Learned estimates of DFT results for real and hypothetical materials.

ML-r2SCAN+U run on (010) Sc7P6S24 surface [P-1], from the bulk band edges finished: ionisation energy = 6.21 eV
ML-r2SCAN+rVV10 with HSE06 band edges run on R-3m SrZrN2(10-14) on Pm-3m K3AuO(110) finished: valence band offset (SrZrN2 relative to K3AuO) = 0.82 eV
an ML model of a dielectric-dependent hybrid+SOC run on β-Ga2O3/β-AlGaO3 on β-Al1.5Ga0.5O3(−201) (remark: this method failed a lab check) finished: conduction band offset (β-AlGaO3 relative to β-Ga2O3) = 0.94 eV
an ML model of a learned potential run on silicon-antimony-tellurium-sulfur glass (10 at.% Si, 42 at.% Sb, 10 at.% Te and 38 at.% S) finished: density (d) = 4.26 g/cm3
ML-r2SCAN+rVV10 with HSE06 band edges run on R-3m KBiS2(10-11) on Pnma PbBr2(001) finished: valence band offset (KBiS2 relative to PbBr2) = 1.00 eV
ML-r2SCAN+rVV10 with HSE06 band edges run on rhombohedral RbLuSe2(10-14)/hexagonal CdS(11-20) interface finished: valence band offset (RbLuSe2 relative to CdS) = 0.79 eV
an ML model of a dielectric-dependent hybrid+SOC run on LaxBi1−xInO3 (x = 0.5)/BaxSr1−xHfO3 (x = 0.5) (substrate: Ba0.5Pb0.5SnO3(001)) (remark: this method failed a lab check) finished: conduction band offset (Ba0.5Sr0.5HfO3 relative to La0.5Bi0.5InO3) = 0.95 eV
ML-r2SCAN with HSE06 band edges run on Ge(110) with an YRh5 overlayer (remark: this method failed a lab check) finished: electron injection barrier = 0.63 eV
ML-r2SCAN run on (110) CoMoTaTi surface [F-43m] finished: work function = 4.53 eV
ML-HSE06 run on Ba7ZrLa6O18 [R-3], O monovacancy (VO) (remark: further charges may be stable) finished: ε(0/-) − E_v = 4.65 eV
ML-r2SCAN+rVV10 with HSE06 band edges run on monolayer WSi2N4 on CoSi2(111) (remark: this method failed a lab check) finished: electron injection barrier = 1.93 eV
ML-r2SCAN+U and HSE06 run on CaCr2(PO4)2 [P-1] finished: ε_∞ = 2.92
ML-r2SCAN run on ScV2Cr13Cu5 [Pmmn] finished: Drude plasma energy ħΩ_p = 2.03 eV
ML-r2SCAN run on crystalline Lu3MoN4 on amorphous ZrO2 (remark: a learned potential made the glass) finished: unrelaxed interfacial separation energy per unit area = 2.85 J m⁻²
ML-HSE06 run on In4GeAs2Pt2Se9 [C2/m] finished: predicted E_g = 0.40 eV
ML-r2SCAN run on Sr3BeIn6PdPt [Fm-3m] finished: Drude plasma energy ħΩ_p = 3.27 eV
ML-r2SCAN run on GaAu2Mg8 [C2/m] finished: mean linear CTE at 300 K = 18.1 10⁻⁶/K
ML-r2SCAN+rVV10 run on PrDyH2S2 [P4/m] finished: shear modulus μ = 58 GPa
ML-r2SCAN+rVV10 with HSE06 band edges run on MnTe [P4/nmm], O substituting for Te (OTe), in the growth regime where the defect forms most readily (remark: further charges may be stable) finished: defect formation energy E^f for a mid-gap Fermi level = 1.76 eV
ML-r2SCAN run on Y13C62 [P-1], neutral Y vacancy, Y-rich finished: formation enthalpy = 2.49 eV
ML-r2SCAN run on Bi dissolved in Cu at 850 K finished: grain boundary segregation free energy = -1.01 eV
ML-HSE06 run on YCu3Sn2Sb3Ru3 [P4_1] finished: predicted E_g = 0.00 eV
ML-r2SCAN run on Ra8YMg18Al2Sb4 [P4/mmm], (116) surface finished: E_surf = 0.56 J m⁻²
ML-HSE06+SOC run on InAs/InxGa1−xP (x = 0.9375) (substrate: InAs0.5P0.5(001)) (remark: this method failed a lab check) finished: conduction band offset (In0.9375Ga0.0625P relative to InAs) = 0.46 eV